All results below come from a machine-learned surrogate that estimates what the named method would give; none is a calculation or measurement. Some random noise has been added.

Modelling the Zr interstitial in the interfacial region of Ti2AlN/Si(110) (remark: an idealized interface) with surrogate r2SCAN, one finds that the bulk-to-interface transfer energy (dopant energy at the best interface site minus that in the semiconductor) is -2.8 eV.
Method: surrogate r2SCAN; property: solute segregation energy (energy with the dopant at its preferred interface site less that with it in the semiconductor); structure: Se on the Si sublattice where Ti2AlN (MAX phase) meets Si(110) (remark: an idealized interface); value: about -2.2 eV.
Q: What is the surrogate HSE06 neutral-pair binding energy (positive when the pair is more stable than its separate neutral parts) for SiGe (F-43m) containing Na at an interstitial site and Bi substituting for Ge as nearest neighbours? A: 0.27 eV.
The binding energy (separated minus paired, all defects neutral) that surrogate HSE06 assigns to the Sr_W substitutional defect paired with Sb substituting for W at nearest-neighbour distance in bulk 2H-WSe2 is 0.6 eV.
Going by surrogate HSE06, the pairwise binding energy for substitutional Bi on the N site adjacent to Cd occupying one B site in bulk hexagonal BN (remark: all defects neutral) should be about 3.9 eV.
The table lists the surrogate HSE06 neutral-pair binding energy for the 1NN complex of Ge on the N sublattice with an extra Li atom between lattice sites in Si2N2O as about 4.3 eV.
For the relaxed separation energy per unit area for the Ru(0001)/BaO-ended BaZrO3(001) (cubic perovskite structure) junction incorporating Cr impurities at 8.5e14 cm⁻² (remark: this method failed a lab check: a work of adhesion's change between two substrates), the surrogate r2SCAN+rVV10 value is 1.8 J/m2.
The surrogate r2SCAN segregation energy per atom (most stable interface position minus a position inside the semiconductor) for an interstitial Zn atom located at the Si(111)/Mo boundary (remark: an idealized interface) is -2.0 eV.
